Surrogate-model predictions

4H-SiC (P63mc), W on C's site next to interstitial C
functional: ML-estimated HSE06
pair binding energy (W_C^+1 + C_i^0 ⇌ (W_C–C_i)^+1, energy released on pairing): 1.7 eV

wurtzite AlN (P63mc), Ge on Al's site next to interstitial Na
functional: estimated HSE06
pair binding energy (EF at the VBM, energy released on pairing): -0.54 eV

β-trisilicon tetranitride (P6_3/m), Sc atom occupying a Si lattice site neighboring a Na atom occupying a Si lattice site (ScSi–NaSi)
functional: estimated HSE06
pair binding energy (Na_Si^0 + Sc_Si^-1 ⇌ (Na_Si–Sc_Si)^-1, energy released on pairing): 0.5 eV

α-quartz silicon(IV) oxide, P atom occupying an O lattice site neighboring a Br atom occupying an O lattice site (PO–BrO)
functional: ML-predicted HSE06
pair binding energy (EF at midgap, energy released on pairing): 1.8 eV

zinc-blende ZnS, Cl atom occupying a S lattice site neighboring a Be atom occupying a Zn lattice site (ClS–BeZn)
functional: ML-HSE06
pair binding energy (neutral defects, energy released on pairing): 0.2 eV

monoclinic gallium sesquioxide, Ga self-interstitial neighboring a Mo atom occupying a Ga lattice site (Ga_i–Mo_Ga)
functional: surrogate HSE06
pair binding energy (neutral defects, energy released on pairing): 0.76 eV

α-aluminum(III) oxide, interstitial Cu atom neighboring a Sr atom occupying an Al lattice site (Cu_i–Sr_Al)
functional: ML-estimated HSE06
pair binding energy (Sr_Al^-1 + Cu_i^-1 ⇌ (Sr_Al–Cu_i)^-2, energy released on pairing): 0.32 eV

diamond cubic elemental silicon, substitutional Zn neighboring substitutional Sb (ZnSi–SbSi)
functional: surrogate HSE06
pair binding energy (Sb_Si^+1 + Zn_Si^-1 ⇌ (Sb_Si–Zn_Si)^0, energy released on pairing): 0.87 eV

sinoite (disilicon dinitride oxide), Na atom occupying a Si lattice site neighboring a F atom occupying an O lattice site (NaSi–FO)
functional: ML-estimated HSE06
pair binding energy (F_O^+1 + Na_Si^0 ⇌ (F_O–Na_Si)^+1, energy released on pairing): 2.09 eV

rock-salt magnesium monoxide, Sc atom occupying a Mg lattice site neighboring a Ba atom occupying a Mg lattice site (ScMg–BaMg)
functional: ML-predicted HSE06
pair binding energy (neutral defects, energy released on pairing): 0.12 eV

zincite (zinc monoxide), Zn self-interstitial neighboring an interstitial F atom (Zn_i–F_i)
functional: ML-estimated HSE06
pair binding energy (EF at the CBM, energy released on pairing): 1.45 eV

zinc-blende GaAs (F-43m), Se on As's site next to interstitial Co
functional: surrogate HSE06
pair binding energy (Se_As^+1 + Co_i^+1 + 2 e⁻ ⇌ (Se_As–Co_i)^0, energy released on pairing): -0.11 eV

cubic diindium trioxide, Zr atom occupying an In lattice site neighboring a Cd atom occupying an In lattice site (ZrIn–CdIn)
functional: surrogate HSE06
pair binding energy (neutral defects, energy released on pairing): 2.42 eV

carbon (C) (Fd-3m), interstitial Mn atom neighboring substitutional Ga (Mn_i–Ga_C)
functional: ML-estimated HSE06
pair binding energy (Ga_C^-1 + Mn_i^+1 ⇌ (Ga_C–Mn_i)^0, energy released on pairing): 1.96 eV

zinc-blende indium monophosphide, Y atom occupying an In lattice site neighboring a Ga atom occupying a P lattice site (YIn–GaP)
functional: ML-HSE06
pair binding energy (neutral defects, energy released on pairing): 0.17 eV

2H-tungsten(IV) sulfide, interstitial Ni atom neighboring an As atom occupying a S lattice site (Ni_i–As_S)
functional: ML-estimated HSE06
pair binding energy (As_S^-1 + Ni_i^0 ⇌ (As_S–Ni_i)^-1, energy released on pairing): 0.2 eV

rutile germanium(IV) oxide (P4_2/mnm), interstitial Ni atom neighboring an Ag atom occupying a Ge lattice site (Ni_i–Ag_Ge)
functional: ML-estimated HSE06
pair binding energy (neutral defects, energy released on pairing): 4.95 eV

diamond-cubic Ge (Fd-3m), Co on Ge's site next to vanadium (V, which isn't a vacancy) on Ge's site
functional: ML-predicted HSE06
pair binding energy (Co_Ge^0 + vanadium_Ge^+1 ⇌ (Co_Ge–vanadium_Ge)^+1, energy released on pairing): 0.4 eV

baddeleyite (zirconium(IV) oxide), Zn atom occupying a Zr lattice site neighboring a C atom occupying an O lattice site (ZnZr–CO)
functional: ML-predicted HSE06
pair binding energy (Fermi level at the host's own trapped hole's level, energy released on pairing): 1.52 eV

monoclinic hafnium(IV) oxide (P2_1/c), interstitial Cu atom neighboring an interstitial Cu atom (Cu_i–Cu_i)
functional: estimated HSE06
pair binding energy (Cu_i^-1 + Cu_i^+1 ⇌ (Cu_i–Cu_i)^0, energy released on pairing): 1.02 eV

h-boron nitride (P63/mmc, #194), B antisite on the N site next to Cu on the B site
functional: surrogate HSE06
pair binding energy (B_N^-1 + Cu_B^-2 ⇌ (B_N–Cu_B)^-3, energy released on pairing): -0.88 eV

rutile TiO2 (P42/mnm), Sn on Ti's site next to a vacancy of Ti
functional: surrogate HSE06
pair binding energy (Sn_Ti^0 + V_Ti^0 ⇌ (Sn_Ti–V_Ti)^0, energy released on pairing): 0.03 eV

zirconium(IV) silicate (ZrSiO4) (I4_1/amd), Hf atom occupying a Si lattice site neighboring a Ca atom occupying a Zr lattice site (HfSi–CaZr)
functional: surrogate HSE06
pair binding energy (neutral defects, energy released on pairing): 0.28 eV

wurtzite gallium mononitride (P6_3mc), interstitial O atom neighboring a N self-interstitial (O_i–N_i)
functional: ML-estimated HSE06
pair binding energy (N_i^+1 + O_i^0 ⇌ (N_i–O_i)^+1, energy released on pairing): 1.32 eV